Rough figures, taken from calculations and perturbed at random

compound; space group; case; functional; remark; result
hafnium oxide (HfO2); Pca2_1; strontium incorporated on the hafnium sublattice paired with a hydrogen interstitial defect; approximate HSE; -; binding energy (positive if they attract) (Sr_Hf(-2) + H_i(+1) → Sr_Hf–H_i(-1)) 0.48 eV
α-Al2O3; R-3c; C on Al's site next to Zr on Al's site; approximate HSE; "C_Al–Zr_Al(-4) has rearranged away from the named sites; the host may rearrange around C_Al–Zr_Al(-4); the host may rearrange around C_Al(-3)"; binding energy (positive if they attract) (C_Al(-3) + Zr_Al(-1) → C_Al–Zr_Al(-4)) 4.2 eV